Crystal  Symmetry  Functional  Result
Nb$_{2}$CoPd$_{7}$W  I4/mmm, tetragonal  ML-DFT-r2SCAN  plasma frequency 3.48 eV
Na$_{2}$Zn$_{2}$Ge$_{2}$Te$_{4}$S$_{3}$  Cm, monoclinic  ML-DFT-r2SCAN  hole mass 0.65 m_e